Compound  Theory  Remark  n-type Schottky barrier [eV]
PdBi2 contact to ML PtSe2  ML-r2SCAN+rVV10 with HSE06 band edges  this method failed a lab check  0.56
VN (100) contact to ML PtS2  ML-r2SCAN+rVV10 with HSE06 band edges  this method failed a lab check  0.65
WSi2 (110) contact to ML Sb2Te3  ML-r2SCAN+rVV10 with HSE06 band edges  this method failed a lab check  -0.22
Nb2CS2 contact to ML SnSe2  ML-r2SCAN+rVV10 with HSE06 band edges  this method failed a lab check  0.64
NiSi2 (111) contact to ML WS2  ML-r2SCAN+rVV10 with HSE06 band edges  this method failed a lab check  0.75
Ti (10-11) contact to ML h-BN  ML-r2SCAN+rVV10 with HSE06 band edges  this method failed a lab check  1.94
1T-TaS2 contact to ML WSi2N4  ML-r2SCAN+rVV10 with HSE06 band edges  this method failed a lab check  2.18
NiSi2 (111) contact to ML SnSe2  ML-r2SCAN+rVV10 with HSE06 band edges  this method failed a lab check  0.02
Ir (100) contact to ML Bi2Te3  ML-r2SCAN+rVV10 with HSE06 band edges  this method failed a lab check  -0.50
monolayer Bi2Te3 on Cd(0001)  ML-r2SCAN+rVV10 with HSE06 band edges  this method failed a lab check  -0.80
TiN (100) contact to ML SnSe2  ML-r2SCAN+rVV10 with HSE06 band edges  this method failed a lab check  0.01
Pd (110) contact to ML ZrS2  ML-r2SCAN+rVV10 with HSE06 band edges  this method failed a lab check  0.61
VN (100) contact to ML GeS  ML-r2SCAN+rVV10 with HSE06 band edges  this method failed a lab check  0.52
Al (110) contact to ML MoSi2N4  ML-r2SCAN+rVV10 with HSE06 band edges  this method failed a lab check  0.23
TaC (100) contact to ML TiS3  ML-r2SCAN+rVV10 with HSE06 band edges  this method failed a lab check  0.10
Hf (0001) contact to ML PtTe2  ML-r2SCAN+rVV10 with HSE06 band edges  this method failed a lab check  1.01
ZrSiS contact to ML PbI2  ML-r2SCAN+rVV10 with HSE06 band edges  this method failed a lab check  0.59
monolayer α-In2Se3 (octahedral In down) on NiSi2(111)  ML-r2SCAN+rVV10 with HSE06 band edges  this method failed a lab check  -0.44
Ag (110) contact to ML ZrS2  ML-r2SCAN+rVV10 with HSE06 band edges  this method failed a lab check  0.29
TaN (100) contact to ML InSe  ML-r2SCAN+rVV10 with HSE06 band edges  this method failed a lab check  0.59
Rh (100) contact to ML WS2  ML-r2SCAN+rVV10 with HSE06 band edges  this method failed a lab check  0.96
TiN (110) contact to ML WSe2  ML-r2SCAN+rVV10 with HSE06 band edges  this method failed a lab check  0.41
PtTe2 contact to ML ZrS3  ML-r2SCAN+rVV10 with HSE06 band edges  this method failed a lab check  0.13
IrTe2 contact to ML phosphorene  ML-r2SCAN+rVV10 with HSE06 band edges  this method failed a lab check  1.07
Re (10-10) contact to ML SnO  ML-r2SCAN+rVV10 with HSE06 band edges  this method failed a lab check  1.77
Ir (111) contact to ML SnSe2  ML-r2SCAN+rVV10 with HSE06 band edges  this method failed a lab check  0.11
ZrTe2 contact to ML GaS  ML-r2SCAN+rVV10 with HSE06 band edges  this method failed a lab check  1.41
monolayer WSSe (S side down) on CoSi2(110)  ML-r2SCAN+rVV10 with HSE06 band edges  this method failed a lab check  0.58
Al (110) contact to ML WSSe (Se side down)  ML-r2SCAN+rVV10 with HSE06 band edges  this method failed a lab check  0.69
Sc (0001) contact to ML ZrSe3  ML-r2SCAN+rVV10 with HSE06 band edges  this method failed a lab check  0.04
Tl (0001) contact to ML SnSe  ML-r2SCAN+rVV10 with HSE06 band edges  this method failed a lab check  0.46
HfTe2 contact to ML SnSe  ML-r2SCAN+rVV10 with HSE06 band edges  this method failed a lab check  1.44